# Neural-network predictions for real and hypothetical materials

orthorhombic Ca2 O1 Se1 (Pmmm, #47) by ML-GW (G0W0 from r²SCAN) -> predicted energy band gap 4.25 eV
tetragonal Mg1 O8 P2 Sb2 (I4/mmm, #139) by ML-DFT-HSE06 -> predicted energy band gap 3.64 eV
LaInS3 (P21/c) by ML-HSE06 with spin-orbit coupling -> predicted energy band gap 2.75 eV
Rb2Li2BaCl7 (I4/mmm) by ML-DFT-HSE06 -> predicted energy band gap 0.00 eV
monoclinic Ba3 Mo2 O9 Ti1 (C2, #5) by ML-DFT-HSE06 -> predicted energy band gap 1.00 eV
monoclinic B1 Be2 O7 P1 Pb1 (Pc, #7) by ML-DFT-HSE06 -> predicted energy band gap 5.66 eV
tetragonal Al2 As1 Sb1 (I-42d, #122) by ML-HSE06+D3 -> predicted energy band gap 1.84 eV
AgGaSeTe (Cc) by an ML model of an optimally tuned hybrid with spin-orbit coupling -> predicted energy band gap 1.38 eV